* La<sub>3</sub>Cu<sub>3</sub>P<sub>4</sub> in I-43d, S on the P site (S<sub>P</sub>), defect formation energy minimized over growth conditions: ML-r2SCAN with HSE06 band edges (remark: further charges may be stable) defect formation energy with E<sub>F</sub> halfway between the VBM and CBM 1.02 eV
* SiC in F-43m, interstitial Fe, in the growth that favours it most: ML-r2SCAN with HSE06 band edges (remark: further charges may be stable) defect formation energy with E<sub>F</sub> halfway between the VBM and CBM 4.81 eV
* zinc germanium phosphide (ZnGeP<sub>2</sub>) in I-42d, P self-interstitial (P<sub>i</sub>), defect formation energy minimized over growth conditions: ML-r2SCAN with HSE06 band edges (remark: further charges may be stable) defect formation energy with E<sub>F</sub> halfway between the VBM and CBM 3.33 eV
* Zn<sub>2</sub>ZrTiN<sub>4</sub> in P3m1, vanadium on the Zn site: an ML model of the study of a defect (r2SCAN, against HSE06's band edges) (remark: further charges may be stable) ΔH<sub>f</sub> of the defect at E<sub>F</sub> = E<sub>VBM</sub> + E<sub>g</sub>/2 in its most favorable growth limit 0.26 eV